Formula & Space group & Method & Formation energy [eV/atom] \\
\hline
Ag$_{4}$Ni$_{2}$Sc$_{18}$GeC$_{2}$ & I4/mcm, tetragonal & ML-r2SCAN meta-GGA & -0.38 \\
Zn$_{2}$RhSr$_{6}$ & P2$_{1}$/c, monoclinic & ML-r2SCAN meta-GGA & -0.17 \\
YMnMo2O8 & P2 & ML-r2SCAN+U & -2.46 \\
Cs$_{2}$TeOF$_{4}$ & Cmcm, orthorhombic & ML-HSE06 hybrid DFT & -2.32 \\
PaTlCs$_{2}$Te$_{4}$ & P2/m, monoclinic & ML-r2SCAN+rVV10 & -1.04 \\
SrCu$_{2}$Tl$_{3}$F$_{9}$ & P4/mmm, tetragonal & ML-r2SCAN+U & -2.38 \\
CoFe$_{2}$Zn$_{13}$Al$_{16}$Mn & Amm2, orthorhombic & ML-r2SCAN meta-GGA & -0.11 \\
Co3AlGa5 & Imm2 & ML-r2SCAN meta-GGA & -0.16 \\
Al$_{4}$MgSrSi$_{2}$ & P6$_{4}$22, hexagonal & ML-r2SCAN meta-GGA & -0.13 \\
GaNi$_{2}$BiO$_{5}$ & P1, triclinic & ML-r2SCAN+U+rVV10 & -1.45 \\
strontium oxychloride & P6$_{3}$mc, hexagonal & ML-r2SCAN+rVV10 & -2.98 \\
Co$_{3}$Ga$_{2}$Ti$_{3}$Gd$_{6}$La$_{3}$ & P4mm, tetragonal & ML-r2SCAN meta-GGA & -0.19 \\
Au$_{2}$Ti$_{3}$Si$_{3}$ & Immm, orthorhombic & ML-r2SCAN meta-GGA & -0.52 \\
V20Si3BO36 & Pm & ML-HSE06 hybrid DFT & -2.66 \\
Ba$_{3}$OsTh & Pbcm, orthorhombic & ML-r2SCAN meta-GGA & 0.04 \\
Ti$_{3}$Si$_{2}$B$_{2}$ & P$\bar{6}$m2, hexagonal & ML-r2SCAN meta-GGA & -0.81 \\